Approximate values from a learned model for materials that may not exist (not simulated directly)

## Os₃Ir deposited on Al₂O₃
ML-DFT (r2SCAN) results
remark: a learned potential made the glass; this method failed a lab check
Φm,eff: 4.70 eV

## MoP(10-11) grown on Zn(0001)
ML-r2SCAN+rVV10 results
remark: this method failed a lab check
W_sep: 2.35 J/m^2

## YW₂Si₂ (P4/nmm)
ML-hybrid DFT (HSE06) results
estimated band-gap energy: 0.00 eV

## RbLaTiO₄ (P4/nmm)
ML-DFT (r2SCAN) results
electronic contribution to the dielectric constant: 4.11

## Pb(001) in contact with TaN-terminated tungsten carbide-type TaN(10−11)
ML-r2SCAN+rVV10 results
remark: this method failed a lab check
W_sep: 1.48 J/m^2

## Y₄O₄Te₃ (Pnma), T/K = 300
ML-DFT (r2SCAN) results
isotopically pure lattice thermal conductivity: 3.14 W/(m K)

## ordered Ba₅In₅As₀.₅P₀.₅ (P-31m)
ML-DFT (r2SCAN) results
bare plasma frequency ωpl: 1.25 eV

## BiIn2GaS6 (P21/m), Mg on In's site, in the growth that favours it most
ML-r2SCAN+rVV10 with HSE06 band edges results
remark: further charges may be stable
formation energy with the Fermi level at midgap: 0.25 eV

## BaTiO3 (Pm-3m), (110) surface
ML-r2SCAN+rVV10 results
specific surface energy: 1.34 J/m^2

## Pd6SiB (Pmc21)
ML-DFT (r2SCAN) results
bare plasma frequency ωpl: 3.96 eV

## a-Ni₂₉Mo₂₃Si₁₄B₃₄ (at.%)
ML-DFT (r2SCAN) results
remark: a learned potential made the glass; the modulus is about 15% above a fully relaxed glass's
elastic modulus: 208 GPa

## Ca₆MoO₈ (I4/mmm)
ML-r2SCAN+U and HSE06 results
electronic contribution to the dielectric constant: 3.55

## CsLiTlBr₃ (P2₁/m)
ML-r2SCAN+rVV10 results
effective mass of a hole (m*h): 3.6 m_0

## (111)-oriented Ni₂TaAl surface (Fm-3m)
ML-DFT (r2SCAN) results
specific surface energy: 2.33 J/m^2

## a-SiO₂–B₂O₃–SrO (67.8 mol% SiO₂, 11.1 mol% B₂O₃, 21.1 mol% SrO)
ML-r2SCAN+rVV10 results
remark: a learned potential made the glass
energy of formation: -2.97 eV atom⁻¹

## (100)-oriented ScNiPdAl surface (F-43m)
ML-RPBE results
H adsorption energy (RPBE): -0.48 eV